C12H11IAs2O (space group P-1)
functional: ML-hybrid DFT (HSE06)
estimated energy gap including spin-orbit interaction: 3.3 eV

PbMgKBr5 (space group C2/c, no. 15)
functional: ML-r²SCAN+rVV10
estimated minimum vertical band gap in the presence of SOC: 3.3 eV

Mg10CrGe4N4 (space group P4/mmm, no. 123)
functional: ML-DFT (r2SCAN)
C11: 184 GPa

RbCaSb (space group P4/nmm), Li on Ca's site
functional: ML-r²SCAN+rVV10 with HSE06 band edges
remark: further charges may be stable
(-/0) defect level below the bottom of the conduction band: 1.7 eV